# Neural-network predictions for known or invented materials

[ML-r2SCAN+rVV10] tetragonal ZrSn3GeP2S14 (P-4n2, no. 118): electron effective mass m* = 1.52 m0
[ML-r²SCAN] AgMgI3 (R-3c): electron effective mass m* = 0.33 m0
[ML-r2SCAN+rVV10] C17H10BrIO3 (P-1): electron effective mass m* = 6.8 m0
[ML-r²SCAN] tetragonal SrCd2F6 (P42/mnm, no. 136): electron effective mass m* = 0.52 m0